Surrogate-model predictions

{"compound": "2H-WS2", "space_group": "P63/mmc", "system": "one C atom in place of a host W atom next to Ti occupying one W site", "method": "ML-estimated HSE06", "binding energy (positive if they attract) (C_W(-1) + Ti_W(-2) → C_W–Ti_W(-3)) [eV]": -0.62}
{"compound": "monoclinic ZrO2", "space_group": "P21/c", "system": "nearest-neighbour configuration of a single W atom replacing Zr and La at a site normally held by Zr", "method": "ML-HSE06", "neutral-state association energy [eV]": 3.19}
{"compound": "hexagonal La2O3", "space_group": "P-3m1", "system": "zinc substituting for lanthanum beside silicon substituting for lanthanum", "method": "ML-HSE06", "binding energy (positive if they attract) (between neutral defects) [eV]": 4.37}
{"compound": "3C-SiC", "system": "Lu on the Si sublattice adjacent to an extra F atom between lattice sites", "method": "surrogate HSE06", "binding energy (positive if they attract) (Lu_Si(0) + F_i(+1) → Lu_Si–F_i(+1)) [eV]": 1.33}